ML estimates for materials that may not exist

Calculations on SrTh3CeN3 (space group No. 221) with ML-HSEsol yield a predicted E_g of 0.00 eV. Calculations on InCrF3 (space group Pnma) with ML-HSE06 yield a predicted E_g of 2.24 eV.